Surrogate-model predictions

formula	space group	case	method	remark	(-3/-4) defect level above the top of the valence band [eV]
monoclinic HfO2	P2_1/c	pair made of beryllium replacing hafnium and silicon replacing hafnium	ML-estimated HSE06	shallow levels aren't counted	5.43